None of the values below was calculated or measured; each is a machine-learned estimate of what the named method would yield. Some random noise has been added.

The ML-estimated HSE06 data give the defect-pair binding energy for Sc on the Al sublattice and Se substituting for O on neighbouring sites in θ-Al2O3 (remark: all defects neutral) as about 0.3 eV.
Density functional theory with ML-estimated HSE06 puts the cumulative binding energy for the dopant-decorated vacancy SSn3V in Ge (Fd-3m) (remark: all defects neutral) at about 3.7 eV.
The ML-estimated r2SCAN functional places the segregation energy per dopant atom for the Li_i defect placed at the Ta2C-on-Ge(111) interface (remark: an idealized interface) at -0.45 eV.
The pair binding energy (energy of the isolated neutral defects minus that of the neutral pair) that ML-estimated HSE06 assigns to the nearest-neighbour pair of Se on a host lattice site and one Ni atom in an interstitial position in germanium is 0.5 eV.
For the Nb(110)/fluorite-type BaF2(110) stack with 10.4 atoms of Al per square nanometre between the layers (remark: not checked against measurements), the ML-estimated r2SCAN interfacial work of separation is about 0.6 J/m².
According to ML-estimated r2SCAN, the best-site segregation energy for Cu at an interstitial site at the Si(111) face beneath a layer of Er5Si3 (remark: an idealized interface) equals -2.0 eV.
Within ML-estimated r2SCAN, the dopant segregation energy (positive if the dopant prefers the semiconductor interior to every interface site) for an interface between Ca5Si3 and Ge(001) containing one Hf atom in an interstitial position (remark: an idealized interface) comes to -2.9 eV.
What does ML-estimated HSE06 give for the total complex binding energy (summed formation energies of the neutral constituents minus that of the neutral cluster) of a vacancy whose nearest neighbours include one Si and one P in Ge? 1.47 eV.
When Ni2B(101) (CuAl2 structure) covered first with 1 ML of F and then with Sn(100) (remark: not checked against measurements) is treated with ML-estimated r2SCAN, the work of separation (relaxed, with the impurity staying on whichever surface gives the lower energy) is 1.0 J/m².
At the ML-estimated HSE06 level, the pairing energy (isolated neutral defects minus neutral pair, positive if bound) for the first-neighbour pair formed by substitutional Bi on the O site and interstitial Co in hexagonal La2O3 is about 3.73 eV.
If ML-estimated r2SCAN is used for MoC(10-10) (tungsten carbide structure) covered first with 12.2 atoms/nm² of N and then with Pd(111) (remark: not checked against measurements), the resulting separation energy per unit area (after relaxation, impurity kept on the side that minimizes the energy) is about 0.7 J/m2.
Based on ML-estimated HSE06, the association energy (energy released on pairing, with all species neutral) for a single O vacancy as a nearest neighbour of Ni occupying one In site in In2O3 is estimated at about 1.0 eV.
In ML-estimated r2SCAN, the best-site segregation energy associated with Sn on a host lattice site at the junction of Os and Ge(001) (remark: an idealized interface) is -0.3 eV.
In the ML-estimated HSE06 description of Mo at an interstitial site in the first coordination shell of the V_Sc defect in bixbyite Sc2O3, the pair binding energy (energy of the isolated neutral defects minus that of the neutral pair) is 9.9 eV.
In the case of Au(001)/MoO2(010) (tugarinovite structure) with 4.3e14 atoms/cm² of Si between film and substrate (remark: this method has passed no lab check, and failed one on pairs that react), the separation energy per unit area (after relaxation, impurity kept on the side that minimizes the energy) from ML-estimated r2SCAN+rVV10 is 1.04 J/m².
